Estimated by a model fitted to DFT

formula  functional  remark  work of separation [J/m²]
HfN(100) on top of LaBO3(101)  ML-predicted r2SCAN+rVV10  this method failed a lab check: work of separation  1.24
ScB2(10−11)/Fe(110) interface  ML-predicted r2SCAN+rVV10  this method has passed no lab check, and failed one on pairs that react  4.17
zinc blende-type SiC(110)/Cu(111) interface  ML-predicted r2SCAN+rVV10  this method failed its lab check  2.83
TiAl(001) on top of ZrPtGe(101)  ML-predicted r2SCAN+rVV10  -  4.42
TmIn3(100) on top of TiH2(112)  ML-predicted r2SCAN+rVV10  -  1.98
Ta(110) on top of AgInSe2(101)  ML-predicted r2SCAN+rVV10  this method failed a lab check: work of separation  2.76
RbF(100) on top of UO3(110)  ML-predicted r2SCAN+rVV10  -  0.65
Tm(0001) on top of ZrNi3(10-10)  ML-predicted r2SCAN+rVV10  -  3.94
ZrTe(10-11) on top of NbIr(101)  ML-predicted r2SCAN+rVV10  -  3.03
I4/mmm In(101) on Fm-3m ThP(100)  ML-predicted r2SCAN+rVV10  -  1.19
PtSb(10-10) on top of Ni2In3(10-10)  ML-predicted r2SCAN+rVV10  -  1.83
Tm(10-11) on top of LaSn3(110)  ML-predicted r2SCAN+rVV10  -  2.53